Properties predicted by machine learning for materials that may not exist

- ScNbRu₂ (P4/mmm): ML-r2SCAN interband contribution to ε2 at 1.25 eV 24.8
- Y2Ni17 (P63/mmc): ML-r2SCAN interband contribution to ε2 at 1.25 eV 34.4